However they are worded, all statements below give machine-learned estimates of the named method's results, not calculations or measurements. Some random noise has been added.

Question: For LaAlO3 (R-3c) containing the Co interstitial and the Ge-on-La substitution as nearest neighbours, what is the complex binding energy (sum of the two neutral formation energies minus that of the neutral pair) in ML-predicted HSE06? Answer: 2.32 eV.
This section concerns the W interstitial adjacent to the C interstitial in GeO2 (P3121), whose binding energy (energy released when two neutral defects form a neutral pair) in ML-predicted HSE06 is about 3.3 eV.
If you need the neutral complex binding energy for Be at a site normally held by Ga and a single Pd interstitial in adjacent positions in the zinc-blende GaSb lattice, ML-predicted HSE06 gives about 1.0 eV.
This section concerns the P_O substitutional defect with C substituting for O as its nearest neighbour in ZnO, whose defect-pair binding energy (all species neutral, positive for attraction) in ML-predicted HSE06 is about 1.4 eV.
The predicted pair binding energy for monolayer WSe2 with a single C atom replacing Se sitting right next to one Si atom in place of a host W atom (remark: all defects neutral), using ML-predicted HSE06, is 1.7 eV.
Note that the ML-predicted HSE06 defect-pair binding energy (all species neutral, positive for attraction) for a single F atom replacing As and the N-on-As substitution side by side in zinc-blende BAs is 1.36 eV.
Here the pair binding energy for interstitial Hf directly beside the Cu interstitial in Ga2O3 (remark: all defects neutral) is given by ML-predicted HSE06 as about -1.3 eV.
The ML-predicted HSE06 value of the binding energy (drop in energy from two distant neutral defects to one neutral pair) for a defect pair in zinc-blende InP with the H_P substitutional defect next to the As-on-In substitution is 2.39 eV.
For the binding energy (neutral pair relative to its separate neutral parts, positive if bound) of the Hf interstitial next to the Al_i defect in WSe2 (P63/mmc), ML-predicted HSE06 yields about 0.9 eV.
Note on a single O atom replacing Te and the Zr interstitial in adjacent positions in the zinc-blende CdTe lattice: pair binding energy (energy of the isolated neutral defects minus that of the neutral pair) with ML-predicted HSE06 is 1.8 eV.
Our ML-predicted HSE06 estimate of the pair binding strength (energy by which the neutral pair lies below its separate neutral constituents) for Zn at an interstitial site directly beside the B_Ga substitutional defect in InGaZnO4 (P2/m) is 1.72 eV.
The ML-predicted HSE06 result for the defect-pair binding energy of a complex of the Cl_O substitutional defect and the B-on-Zr substitution at nearest-neighbour separation in ZrO2 (P21/c) (remark: all defects neutral) is 5.1 eV.
Here the pair dissociation energy (energy needed to split the neutral pair into isolated neutral defects) for SrTiO3 with the Sb_Ti substitutional defect sitting right next to one F atom in an interstitial position is given by ML-predicted HSE06 as about 3.2 eV.
Within ML-predicted HSE06, the binding energy (energy released when two neutral defects form a neutral pair) for the Mn-on-Al substitution and a single Li interstitial on neighbouring sites in AlN (P63mc) comes to 1.1 eV.
The pair dissociation energy (energy needed to split the neutral pair into isolated neutral defects) for a defect pair in Sc2O3 with the Sn_Sc substitutional defect next to substitutional As on the O site, according to ML-predicted HSE06, is 3.3 eV.
Modelling a pair of adjacent defects in CeO2 comprising Ni on the Ce sublattice and a single O vacancy with ML-predicted HSE06, one finds that the association energy (energy released on pairing, with all species neutral) is 0.7 eV.
Question: For interstitial Mo paired with Si occupying one P site at nearest-neighbour distance in GaP (F-43m), what is the neutral-pair binding energy in ML-predicted HSE06? Answer: about 1.8 eV.
Turning to a single As atom replacing O as a nearest neighbour of substitutional Mg on the Ga site in β-Ga2O3, the ML-predicted HSE06 neutral complex binding energy amounts to 0.57 eV.
